Approximate values from a learned model for possibly hypothetical materials

With ML-r²SCAN+U, we obtain for La4CoO8 [R32] a hole effective mass of 4.3 m₀.
Calculations on PuLi5O6 [P2/c] with ML-r²SCAN+U yield a hole effective mass of 3.17 m₀.